Estimated by a model fitted to DFT

ML-estimated hybrid DFT (HSE06) predicts that S on the O site neighboring Y on the Hf site (SO–YHf) in m-hafnia has a binding energy E_b (energy released on pairing) for neutral pair from neutral constituents of 1.61 eV.